Values estimated by a neural network (not first-principles results):

At the ML-r²SCAN+rVV10 level, non-crystalline Si0.61Ca0.17B0.13Mg0.09O1.675 (remark: a learned potential made the glass) shows a formation energy E_f of -3.0 eV per atom. At the ML-DD-RSH-CAM level, the arsenic vacancy in Sn4Zn2MgCaAs8 [#14] (remark: further charges may be stable) shows a (0/1+) donor level above the valence band of 0.4 eV.